Estimated by a model fitted to DFT

{"compound": "Pnma SrNbO3(010) on F-43m GaAs(100)", "method": "ML-predicted r2SCAN+rVV10", "remark": "this method failed a lab check: work of separation", "W_sep [J/m^2]": 1.54}
{"compound": "beryllium(0001)/PtTe(0001)", "method": "ML-predicted r2SCAN+rVV10", "W_sep [J/m^2]": 0.71}